amorphous GeAsSeS (atomic ratio Ge:As:Se:S = 22:10:15:53) was studied in ML-HSE06 (remark: a learned potential made the glass), where its predicted bandgap without tail states equals 2.88 eV.
Within ML-r²SCAN+U and HSE06, NbSnCrO6 [P1] is found to have a static εr of 19.2.
Hf4PdZr12 [Im-3m] was studied in ML-r²SCAN, where its ΔEf equals 0.01 eV atom⁻¹.
The La_Zn defect in ZnLa2BaS5 [I4/mcm] was studied in ML-r²SCAN with HSE06 band edges (remark: further charges may be stable), where its (+/0) CTL above the VBM equals 2.31 eV.